Estimated by a model fitted to DFT

crystal & symmetry & system & method & result \\
\hline
α-Al2O3 & - & complex of Hf replacing an Al atom and P replacing an O atom & ML-estimated HSE06 & binding energy (positive if they attract) (Hf_Al(+1) + P_O(-1) → Hf_Al–P_O(0)) 1.02 eV \\
tetragonal SrTiO3 & - & interstitial Li beside substitutional Sc on the Ti sublattice & ML-predicted HSE06 & binding energy of the 0 complex -0.1 eV \\
InGaZnO4 & P2/m & H_i interstitial beside substitutional Ga on the Zn sublattice, an ordered alloy & estimated HSE06 & binding energy with pair and constituents neutral -0.49 eV \\
HfZrO4 & Pc & B on Zr's site next to Y on Hf's site, an ordered alloy & ML-estimated HSE06 & energy gain upon B_Zr(+1) + Y_Hf(-1) → B_Zr–Y_Hf(0) 1.27 eV \\
rutile TiO2 & - & Ge_Ti-N_O pair & ML-HSE06 & complex binding energy for total charge +5 0.36 eV \\
rutile SnO2 & P42/mnm & Cr interstitial and a single In atom replacing Sn on neighbouring sites & surrogate HSE06 & complex binding energy with E_F at the conduction band's bottom 0.65 eV \\
zinc-blende InP & - & Sc-on-In substitution and Li on the In sublattice side by side & ML-HSE06 & fixed-charge binding energy (q = -2) -0.02 eV \\
α-quartz SiO2 & P3221 & nearest-neighbor pair of interstitial C and substitutional As on the Si sublattice & surrogate HSE06 & binding energy for As_Si(-1) + C_i(-2) → As_Si–C_i(-3) -0.42 eV \\
monoclinic Ga2O3 & - & Mo substituting for Ga next to S in place of one O atom & ML-estimated HSE06 & neutral binding energy 0.06 eV \\
ZB GaAs & - & substitutional La on the Ga site and the Te-on-As substitution side by side & ML-HSE06 & binding energy with the Fermi level at the valence band's top 0.05 eV \\
bulk 2H-MoS2 & - & vacancy of S next to interstitial N & estimated HSE06 & binding energy for E_F pinned at mid-gap 2.16 eV \\
α-SnO & P4/nmm & extra, interstitial N atom beside a Mn atom at an interstitial site & ML-HSE06 & binding energy (positive if they attract) (between neutral defects) 1.83 eV \\
2H-WS2 & - & Br on the S site next to Mg substituting for W & ML-HSE06 & stabilization energy of the pair in Br_S(+1) + Mg_W(-2) → Br_S–Mg_W(-1) 1.41 eV \\
cubic ZnTe & - & vacancy on the Zn sublattice as a nearest neighbour of the Ag_Zn substitutional defect & estimated HSE06 & binding energy associated with Ag_Zn(-1) + v_Zn(-1) → Ag_Zn–v_Zn(-2) 0.03 eV \\
zinc-blende GaP & - & substitutional Ca on the Ga sublattice next to a Si_Ga substitution & ML-estimated HSE06 & binding energy (positive if they attract) (Ca_Ga(-1) + Si_Ga(+1) → Ca_Ga–Si_Ga(0)) 0.46 eV \\
polar orthorhombic HfO2 & - & As_O-Y_Hf pair & ML-predicted HSE06 & binding energy (positive if they attract) (between neutral defects) 2.26 eV \\